Surrogate-model predictions

ML-estimated HSE06 predicts that one Cu atom in an interstitial position next to the Na-on-Hf substitution in monoclinic HfO2 (remark: shallow levels aren't counted) has a transition level above valence band (-2/-4) of 5.53 eV.